Neural-network predictions for materials that may not exist

Calculations on triclinic C7H3O2N2Cl (#2) with ML-r2SCAN meta-GGA yield a high-frequency dielectric constant ε_∞ (r2SCAN) of 3.29. Calculations on rhombohedral Ho6UO12 (#148) with ML-HSE06 hybrid DFT yield a high-frequency dielectric constant ε_∞ of 3.89. With ML-HSE06 hybrid DFT, we obtain for monoclinic Hg4BeS5 (#8) a high-frequency dielectric constant ε_∞ of 7.47. With ML-HSE06, on the structure from r²SCAN+U, we obtain for VIn4Ni2Mo6O28 (P-1) a high-frequency dielectric constant ε_∞ of 3.77. Calculations on orthorhombic LiTlY2S4 (#63) with ML-r2SCAN meta-GGA yield a high-frequency dielectric constant ε_∞ of 5.89. With ML-HSE06 hybrid DFT, we obtain for FeAsO4 (Pmn21) a high-frequency dielectric constant ε_∞ of 3.88. Calculations on rhombohedral CaHf(TmO3)2 (#167) with ML-HSE06 hybrid DFT yield a high-frequency dielectric constant ε_∞ of 3.56. Calculations on Rb2Hg3Te4 (Pbcn) with ML-HSE06 hybrid DFT yield a high-frequency dielectric constant ε_∞ of 6.95. With ML-HSE06 hybrid DFT, we obtain for orthorhombic PbFe2(P2O7)F2 (#59) a high-frequency dielectric constant ε_∞ of 3.10. With ML-r2SCAN meta-GGA, we obtain for WSi2N4 (R3m) a high-frequency dielectric constant ε_∞ (r2SCAN) of 6.26. With ML-r²SCAN and HSE06, we obtain for triclinic Ra3Ru2O9 (#2) a high-frequency dielectric constant ε_∞ of 4.57. With ML-r²SCAN+U and HSE06, we obtain for MnV4O12 (P1) a high-frequency dielectric constant ε_∞ of 4.92.